Surrogate-model predictions

estimated HSE06 run on HfO₂ (hafnium oxide) in Pca2₁, #29, Be–O defect pair (Be_Hf–Oᵢ) finished: E_bind for (Be_Hf–Oᵢ)• formed from Be_Hf• + Oᵢ× (positive means attraction) = 2.06 eV